| Formula | Space group | Method | Result |
|---|---|---|---|
| RbHTeOF$_4$ | P2$_1$, no. 4 | ML-hybrid DFT (HSE06) | clamped-ion dielectric permittivity ε(∞) 2.22 |
| Rb$_3$As$_4$OCl$_6$F$_7$ | P1, no. 1 | ML-hybrid DFT (HSE06) | clamped-ion dielectric permittivity ε(∞) 2.42 |
| Lu$_6$WO$_{12}$ | R$\bar{3}$, no. 148 | ML-DFT (r2SCAN) | electronic contribution to the dielectric constant from r2SCAN 4.35 |
| SrCuCoF$_6$ | C2, no. 5 | ML-r2SCAN+U and HSE06 | clamped-ion dielectric permittivity ε(∞) 2.18 |
| Be7V6B7O24 | Cm | ML-hybrid DFT (HSE06) | clamped-ion dielectric permittivity ε(∞) 3.55 |
| Rb$_2$S$_3$ | Cmc2$_1$, no. 36 | ML-hybrid DFT (HSE06) | clamped-ion dielectric permittivity ε(∞) 3.49 |
| NaAgGeO$_3$ | P2$_1$2$_1$2$_1$, no. 19 | ML-hybrid DFT (HSE06) | clamped-ion dielectric permittivity ε(∞) 3.20 |
| KTlVAsO$_6$ | R$\bar{3}$c, no. 167 | ML-hybrid DFT (HSE06) | clamped-ion dielectric permittivity ε(∞) 3.42 |
| CaCo3(P2O7)2 | P21/c | ML-hybrid DFT (HSE06) | clamped-ion dielectric permittivity ε(∞) 2.92 |
| BSF | R3m, no. 160 | ML-hybrid DFT (HSE06) | clamped-ion dielectric permittivity ε(∞) 3.51 |
| BiFeTeO$_6$ | P312, no. 149 | ML-r2SCAN+U and HSE06 | clamped-ion dielectric permittivity ε(∞) 4.93 |
| Rb$_3$Mo$_2$Br$_9$ | P6$_3$/m, no. 176 | ML-hybrid DFT (HSE06) | clamped-ion dielectric permittivity ε(∞) 3.38 |